crystalline MoScN$_2$/HfSiO$_4$ interface, interfacial oxygen 7 nm⁻² | ML-r2SCAN meta-GGA (remark: a learned potential made the glass) | unrelaxed work of adhesion 2.18 J m⁻²
crystalline Ti3Ag on amorphous HfO2 | ML-r2SCAN meta-GGA (remark: a learned potential made the glass) | unrelaxed work of adhesion 3.80 J m⁻²
BeMn on amorphous HfO2 | ML-r2SCAN meta-GGA (remark: a learned potential made the glass) | unrelaxed work of adhesion 3.03 J m⁻²
AlHf/SiO$_2$ interface | ML-r2SCAN meta-GGA (remark: a learned potential made the glass) | unrelaxed work of adhesion 1.64 J m⁻²
crystalline Zr3WN4 on amorphous SiO2 | ML-r2SCAN meta-GGA (remark: a learned potential made the glass) | unrelaxed work of adhesion 0.76 J m⁻²
InPt/Al$_2$O$_3$ interface, interfacial oxygen 2 nm⁻² | ML-r2SCAN meta-GGA (remark: a learned potential made the glass) | unrelaxed work of adhesion 1.91 J m⁻²
Ti$_3$Y/HfO$_2$ interface | ML-r2SCAN meta-GGA (remark: a learned potential made the glass) | unrelaxed work of adhesion 3.95 J m⁻²
largely disordered BeNb/SiO$_2$ interface | ML-r2SCAN meta-GGA (remark: a learned potential made the glass) | unrelaxed work of adhesion 2.77 J m⁻²
MgSi/HfSiO$_4$ interface | ML-r2SCAN meta-GGA (remark: a learned potential made the glass) | unrelaxed work of adhesion 1.72 J m⁻²
Ba$_3$Au/ZrO$_2$ interface, interfacial oxygen 7 nm⁻² | ML-r2SCAN meta-GGA (remark: a learned potential made the glass) | unrelaxed work of adhesion 3.00 J m⁻²
crystalline HfZrN$_2$/ZrO$_2$ interface | ML-r2SCAN meta-GGA (remark: a learned potential made the glass) | unrelaxed work of adhesion 2.41 J m⁻²
crystalline Hf3Au on amorphous Al2O3 | ML-r2SCAN meta-GGA (remark: a learned potential made the glass) | unrelaxed work of adhesion 3.69 J m⁻²
GaLu/ZrO$_2$ interface | ML-r2SCAN meta-GGA (remark: a learned potential made the glass) | unrelaxed work of adhesion 3.68 J m⁻²
Co$_3$Pb/HfSiO$_4$ interface, interfacial oxygen 2 nm⁻² | ML-r2SCAN meta-GGA (remark: a learned potential made the glass) | unrelaxed work of adhesion 0.68 J m⁻²
crystalline WY on amorphous HfO2 | ML-r2SCAN meta-GGA (remark: a learned potential made the glass) | unrelaxed work of adhesion 3.81 J m⁻²
crystalline CuIr/ZrO$_2$ interface | ML-r2SCAN meta-GGA (remark: a learned potential made the glass) | unrelaxed work of adhesion 1.37 J m⁻²
Mg3Ba on amorphous SiO2 | ML-r2SCAN meta-GGA (remark: a learned potential made the glass) | unrelaxed work of adhesion 1.91 J m⁻²
crystalline HfTcN$_2$/HfO$_2$ interface, interfacial oxygen 2 nm⁻² | ML-r2SCAN meta-GGA (remark: a learned potential made the glass) | unrelaxed work of adhesion 4.08 J m⁻²
crystalline Nb3TaN4 on amorphous HfO2 with 4.5 O/nm² between them | ML-r2SCAN meta-GGA (remark: a learned potential made the glass) | unrelaxed work of adhesion 4.51 J m⁻²
crystalline V$_3$MoN$_4$/ZrO$_2$ interface | ML-r2SCAN meta-GGA (remark: a learned potential made the glass) | unrelaxed work of adhesion 1.98 J m⁻²
CrPt/Al$_2$O$_3$ interface | ML-r2SCAN meta-GGA (remark: a learned potential made the glass) | unrelaxed work of adhesion 1.95 J m⁻²
largely disordered AlCr/Al$_2$O$_3$ interface | ML-r2SCAN meta-GGA (remark: a learned potential made the glass) | unrelaxed work of adhesion 2.13 J m⁻²
AuCr/ZrO$_2$ interface, interfacial oxygen 7 nm⁻² | ML-r2SCAN meta-GGA (remark: a learned potential made the glass) | unrelaxed work of adhesion 2.91 J m⁻²
Ge3Mn on amorphous HfO2 | ML-r2SCAN meta-GGA (remark: a learned potential made the glass) | unrelaxed work of adhesion 0.77 J m⁻²